Formula, Space group, System, Theory, Defect formation energy [eV]
CuRhSe2S2, P2_1/c, "neutral V_S, S-rich", ML-r²SCAN, 1.78
Ta5Ge, P2_1/m, "neutral V_Ge, Ge-rich", ML-r²SCAN, 3.08
Cu3Co4, R-3, "neutral V_Cu, Cu-rich", ML-r²SCAN, 1.21
HfGeN, Pm, "neutral N vacancy, N-rich", ML-r²SCAN, 3.04
Ca5Nb4O15, P-3c1, "neutral Nb vacancy, Nb-rich", ML-r²SCAN, 13.65
ScRu6Si4, R-3m, "neutral V_Ru, Ru-rich", ML-r²SCAN, 1.33
LiBa4BiTe3, Pnma, "neutral V_Te, Te-rich", ML-r2SCAN+rVV10, 4.53
SrPb3Ru4O14, R-3m, "neutral V_O, O-rich", ML-r²SCAN, 0.49
Zr6Al3CuAg7Sn, Fdd2, "neutral Zr vacancy, Zr-rich", ML-r²SCAN, 2.02
CaSc2S4, Fd-3m, "neutral Sc vacancy, Sc-rich", ML-r²SCAN, 9.19
CsBi(CO3)2, P-1, "neutral V_Cs, Cs-rich", ML-r²SCAN, 5.27
Mg4Al2CuIrSe8, C2/c, "neutral V_Cu, Cu-rich", ML-r²SCAN, -0.24
ZnCo3Fe8O16, Cm, "neutral V_O, O-rich", ML-r2SCAN+U, 4.12
La5Rh2Ti4, Pbam, "neutral V_La, La-rich", ML-r²SCAN, 1.69
ZnGaN2, Pna2_1, "neutral V_N, N-rich", ML-r²SCAN, 0.05
CaAu6Zn4, P-6m2, "neutral V_Zn, Zn-rich", ML-r²SCAN, 0.80